Predictions of a model fitted to DFT for possibly hypothetical materials (not calculations):

We ran ML-HSE on the (100) face of tetragonal In2TeAs4 (I4/m) (from the bulk band edges) and found that its ionization energy is 5.43 eV.
When the (010) face of monoclinic CaPd2S4 (calcium palladium sulfide) (P21/m) (from the bulk band edges) is calculated with ML-r²SCAN, the ionization energy is 5.85 eV.